# Machine-learning estimates for possibly hypothetical materials (not calculations)

compound  symmetry  method  hole effective mass m_h* [m₀]
monoclinic CsCu2IBrCl  P2_1/m, monoclinic  ML-r2SCAN+rVV10  3.6
tetragonal ScCuOSe  P4/nmm, tetragonal  ML-DFT (r2SCAN)  0.76
monoclinic CdHCl3  P2_1/m, monoclinic  ML-r2SCAN+rVV10  2.40
monoclinic C12H19B3O4  Pc, monoclinic  ML-r2SCAN+rVV10  8.2
tetragonal Sr2In6SiSe12  P4, tetragonal  ML-r2SCAN+rVV10  2.78
Ge3(SbO4)F3  P1  ML-DFT (r2SCAN)  2.64
monoclinic Rb2Na4LiAgTe4  C2, monoclinic  ML-r2SCAN+rVV10  1.21
monoclinic Ba3PdAl10O20  C2/m, monoclinic  ML-DFT (r2SCAN)  4.3